Values estimated by a neural network for possibly hypothetical materials:

Calculations on the HfTe2/single-layer SnSe junction with ML-r²SCAN+rVV10 with HSE06 band edges (remark: this method failed a lab check) yield an n-type Schottky barrier height of 1.44 eV.
With ML-r2SCAN, we obtain for a neutral Ta vacancy defect in ZrTaSi (P4/nmm) (tantalum-rich environment) an energy of formation of 3.31 eV.
With ML-r2SCAN, we obtain for a (110) slab of PtAlO4 (I41md) a γ_surf of 1.54 J m-2.
With ML-r2SCAN, we obtain for Ca2Zn15Al2 (R-3m) a shear modulus μ of 55 GPa.
With ML-HSE06, we obtain for Mg3LaSc4O12 (I4/m) an estimated electronic band gap of 0.00 eV.
With ML-r²SCAN with hybrid band edges, we obtain for a film of Hf0.7Al0.3O1.85 on InGaP2 (remark: a learned potential made the glass; this method failed a lab check) a conduction band offset (Hf0.7Al0.3O1.85 relative to InGaP2) of 2.18 eV.
Calculations on Cs2K2SrSn3S9 (R3) with ML-r²SCAN+rVV10 yield a hole effective mass mp* of 5.1 mₑ.
With ML-r²SCAN+rVV10, we obtain for Sc3SiTe2 (P63/mmc) a shear modulus μ of 46.0 GPa.
Calculations on Mn2AlC (P63/mmc) with ML-r2SCAN yield an E_form of -0.18 eV per atom.
With ML-r²SCAN with HSE06 band edges, we obtain for La on a β-Ga2O3(100) substrate (remark: this method failed a lab check) an n-type Schottky barrier height of 0.04 eV.
Calculations on the Nb2CS2/single-layer GaSe junction with ML-r²SCAN+rVV10 yield a work of separation without relaxation of 0.28 J m-2.
With ML-HSE06, we obtain for substitutional Fe on the Nb site in lanthanum niobate (C2/c) (remark: further charges may be stable) a (0/−) acceptor level above the valence band of 1.64 eV.
With ML-HSE06+SOC, we obtain for the AlAs0.0625P0.6875Sb0.25/AlGaAs (62.5% Al) heterojunction, strained to GaAs (110) (remark: this method failed a lab check) a valence band discontinuity ΔEv (positive if higher in AlAs0.0625P0.6875Sb0.25) of 0.02 eV.
Calculations on a neutral S vacancy defect in Y2BiS (I41/amd) (sulfur-rich environment) with ML-r²SCAN+rVV10 yield an energy of formation of 4.91 eV.
Calculations on Be4HgH5I5 (C2/m) with ML-r2SCAN yield a r2SCAN-calculated ε_inf of 3.67.
With ML-r2SCAN, we obtain for Cs3RbPtTe (Pmc21) a r2SCAN-calculated ε_inf of 4.53.